Formula & Symmetry & Functional & Mean electron mass [m_e] \\
\hline
GaNaFr2Cl6 & Fm-3m, #225 & ML-r²SCAN+rVV10 & 0.5 \\
Ga2KCsBr8 & P-1, #2 & ML-r²SCAN+U+rVV10 & 0.5 \\